A fitted model's guesses for real and hypothetical materials:

ML-r²SCAN gives trigonal NaSnP (sodium tin phosphide) (No. 164) (at 300 K) a lattice thermal conductivity κ_pure of isotopically pure material of 3.2 W/mK. ML-HSE06, on the structure from r²SCAN+U predicts that MgNi4O10 (Amm2) has a clamped-ion dielectric permittivity ε(∞) of 5.8.